Machine-learning estimates, not calculations

At the ML-HSE06 level, Cl on Si's site next to interstitial Li in diamond cubic Si [Fd-3m] (remark: shallow levels aren't counted) shows a transition level below conduction band (+1/0) of 0.31 eV.